Predictions of a model fitted to DFT for known or invented materials (not first-principles results):

Li16Fe8GaCo7O32 (C2) was studied in ML-DFT-HSE06, where its predicted energy band gap equals 3.3 eV. CdSiP<sub>2</sub> (cadmium silicon phosphide) (P-4m2) (temperature: 300) was studied in ML-DFT-r2SCAN, where its mean κ<sub>lat</sub> at room temperature with no phonon–isotope scattering (r2SCAN phonon BTE) equals 20 W m-1 K-1.